Every entry in this file is a machine-learned estimate of what the listed functional would return, not a calculated or measured result. Some random noise has been added.

For reference, the ML-HSE06 neutral-state binding energy for bismuth substituting for S and hydrogen on the S sublattice in adjacent positions in the 1L MoS2 lattice is 0.80 eV.
System: a Bi–Hf defect pair (Bi_{Ge}–Hf_{Si}) in zinc-blende SiGe (F-43m, ordered alloy); functional: ML-HSE06; pairing energy (> 0 is attractive) for neutral defects: about 1.0 eV.
Question: For a single zirconium interstitial at the Si (100) face beneath a layer of Nb2O5 (remark: an idealized interface; a learned potential made the glass), what is the interfacial segregation energy (energy at the preferred interface site, taking the semiconductor interior as zero) in ML-r2SCAN? Answer: -1.8 eV.
According to ML-HSE06, the binding energy (positive if they attract) (between neutral defects) for interstitial vanadium adjacent to a substitutional Ge dopant in Si (silicon) equals 0.5 eV.
Evaluating the E_bind for neutral pair from neutral constituents (positive means attraction) for a Mg–N defect pair (Mg_Ti–N_O) in anatase TiO₂ with ML-HSE06 gives -0.1 eV.
Method: ML-HSE06; property: total association energy (energy released when the vacancy and all dopants come together, all species neutral); structure: the GaAl3V complex in α-Ge; value: 2.2 eV.
If you need the interface segregation energy for one fluorine atom in an interstitial position sitting between the YCu2 film and the Si (111) surface (remark: an idealized interface), ML-r2SCAN gives -2.0 eV.
With ML-HSE06, the binding energy (positive if they attract) (between neutral defects) for the (Cd_Ce–Na_Ce) defect complex in ceria (cerium dioxide) (Fm-3m) is 0.1 eV.
For diamond-cubic Ge containing interstitial silver attached to a vacancy with two Te on neighbouring lattice sites, ML-HSE06 gives the interstitial detachment energy (cost of moving the added interstitial far from the cluster, all species neutral) as 2.9 eV.
Method: ML-r2SCAN; property: dopant segregation energy (best interface site relative to the semiconductor interior, negative if the interface is preferred); structure: the Mg_Si substitutional defect at the boundary between Si (110) and a film of HfGe2 (remark: an idealized interface); value: -2.33 eV.
Note that the ML-r2SCAN+rVV10 work of separation for AgMg (110) on ilmenite-type ZnTiO3 (0001) with 4.5 atoms/nm² of sulfur trapped beneath the film (remark: this method failed a lab check: a work of adhesion's change between two substrates) is about 1.5 J m⁻².
Entry for magnesium at a site normally held by Ge at the interface of Ho0.7Si0.3O1.41N0.16 on Ge (100) (remark: an idealized interface; a learned potential made the glass): ML-r2SCAN bulk-to-interface segregation energy = -1.7 eV.
